These calculated values have been blurred a little, so none is exact

[approximate DFT-r2SCAN] SnO2 (P42/mnm), F migration by the interstitial mechanism, rutile, charge +1: ΔEm ([1 1 0] direction) = 1.48 eV
[approximate DFT-r2SCAN] aluminium nitride (AlN) (P6₃mc), Au hopping between interstitial positions, wurtzite, charge state +1: barrier to migration along the (0 0 1) plane = 1.6 eV
[approximate DFT-HSE06] alpha-quartz silicon dioxide, complex formed by substitutional F on the O site and substitutional Mg on the Si site: association energy for F_O (q = +1) + Mg_Si (q = -1) ⇌ (F_O-Mg_Si) (q = 0) (isolated defects minus complex) = 3.25 eV
[approximate DFT-HSE06] zinc(II) oxide (ZnO) (P6₃mc), migration of the Cu_Zn–V_Zn pair, wurtzite, charge state -2, unpaired electrons: 1: barrier to migration along the (0 0 1) plane = 1.3 eV
[approximate DFT-HSE06] 4H-carborundum, complex formed by substitutional Mg on the Si site and substitutional Sc on the Si site: association energy for neutral pair from neutral constituents (isolated defects minus complex) = -0.1 eV
[approximate DFT-HSE06] tetragonal strontium titanium oxide (I4/mcm), complex formed by substitutional Al on the Ti site and substitutional F on the O site (remark: sensitive to the host's soft mode; the perfect host can distort, which the reference lacks): association energy for neutral pair from neutral constituents (isolated defects minus complex) = 3.21 eV
[approximate DFT-HSE06] hafnium zirconate (HfZrO₄) (Pc), complex formed by substitutional Al on the Zr site and substitutional Mg on the Hf site, alloy in an ordered configuration (remark: the host may rearrange around Al_Zr–Mg_Hf(-1); Al_Zr–Mg_Hf can rearrange into a lower defect): association energy for Al_Zr (q = 0) + Mg_Hf (q = -1) ⇌ (Al_Zr-Mg_Hf) (q = -1) (isolated defects minus complex) = 0.93 eV
[approximate DFT-HSE06] wurtzite GaN (P63mc), Li on Ga's site next to Zn on Ga's site (remark: the host may rearrange around Li_Ga–Zn_Ga(+1); a lower state of Li_Ga–Zn_Ga(+1) may be missing): association energy for p-type limit, EF = Ev (isolated defects minus complex) = 1.43 eV
[approximate DFT-HSE06] sapphire (aluminium oxide), complex formed by substitutional Ca on the Al site and substitutional Ti on the Al site: association energy for Ca_Al (q = -1) + Ti_Al (q = 0) ⇌ (Ca_Al-Ti_Al) (q = -1) (isolated defects minus complex) = -0.01 eV
[approximate DFT-HSE06] zirconium oxide (ZrO₂) (P2₁/c), Cr hopping between interstitial positions, monoclinic, charge state +3, unpaired electrons: 3: ΔEm ([1 0 1] direction) = 2.17 eV
[approximate DFT-HSE06] 2H-tungsten disulphide (P6₃/mmc), complex formed by a missing S atom and a missing S atom: association energy for neutral pair from neutral constituents (isolated defects minus complex) = 0.14 eV
[approximate DFT-HSE06] h-boron nitride (P6₃/mmc), complex formed by substitutional Al on the B site and a missing N atom: association energy for Al_B (q = 0) + V_N (q = +1) ⇌ (Al_B-V_N) (q = +1) (isolated defects minus complex) = 2.83 eV
[approximate DFT-HSE06] zinc-blende SiGe (F-43m), As on Si's site next to a vacancy of Ge, an ordered alloy (remark: As_Si–v_Ge(-2) can rearrange into a lower defect; v_Ge(-3) can rearrange into a lower defect): association energy for As_Si (q = +1) + V_Ge (q = -3) ⇌ (As_Si-V_Ge) (q = -2) (isolated defects minus complex) = 1.8 eV
[approximate DFT-HSE06] rutile germanium oxide, complex formed by substitutional As on the Ge site and a missing Ge atom (remark: the host may rearrange around As_Ge–v_Ge(0); As_Ge–v_Ge can rearrange into a lower defect): (0/-2) transition level above the valence band = 1.42 eV
[approximate DFT-HSE06] hexagonal La2O3 (P-3m1), Si on La's site next to Si on La's site: association energy for Si_La (q = -1) + Si_La (q = +1) ⇌ (Si_La-Si_La) (q = 0) (isolated defects minus complex) = 0.14 eV
[approximate DFT-HSE06] elemental silicon-I, complex formed by a substitutional Ge impurity and a substitutional Te impurity: (+2/+1) double donor level above the valence band = 1.15 eV
[approximate DFT-HSE06] ZnTe (F-43m), Cl on Te's site next to a vacancy of Te (remark: the host may rearrange around Cl_Te–v_Te(-1); the host may rearrange around Cl_Te(-1); v_Te can rearrange into a lower defect): association energy for n-type limit, EF = Ec (isolated defects minus complex) = 1.56 eV
[approximate DFT-HSE06] β-gallia (C2/m), complex formed by substitutional C on the O site and a native Ga interstitial: association energy for C_O (q = 0) + Gaᵢ (q = +1) ⇌ (C_O-Gaᵢ) (q = +1) (isolated defects minus complex) = 3.44 eV
[approximate DFT-r2SCAN] germanium (Ge) (Fd3̄m), vanadium hopping between interstitial positions, diamond-cubic, charge state +2, unpaired electrons: 3: 3D migration barrier = 1.46 eV
[approximate DFT-HSE06] monoclinic HfO2 (P21/c), C on O's site next to S on O's site (remark: C_O–S_O(+6) may not be converged; C_O–S_O(+4) may not be converged; a level of C_O–S_O may be missing): (+6/+4) transition level above the valence band = 2.46 eV
[approximate DFT-HSE06] bixbyite In2O3 (Ia-3), Ti on In's site next to a vacancy of In (remark: the host may rearrange around Ti_In–v_In(+2); v_In(+2) can rearrange into a lower defect; the host may rearrange around v_In(+2)): association energy for Fermi level at the host's own trapped hole's level (isolated defects minus complex) = -0.22 eV
[approximate DFT-HSE06] hafnium orthosilicate (HfSiO₄) (I4₁/amd), complex formed by substitutional Al on the Si site and an interstitial H atom: (+1/0) donor level above the valence band = 0.75 eV
[approximate DFT-r2SCAN] tantalum metal (Ta) (Im3̄m), migration of the Mn_Ta–V_Ta pair, bcc: 3D migration barrier = 0.76 eV
[approximate DFT-HSE06] indium gallium zinc oxide (InGaZnO₄) (P2/m), complex formed by substitutional Mg on the Zn site and a Zn antisite on the Ga site, alloy in an ordered configuration: association energy for Mg_Zn (q = 0) + Zn_Ga (q = -1) ⇌ (Mg_Zn-Zn_Ga) (q = -1) (isolated defects minus complex) = 0.22 eV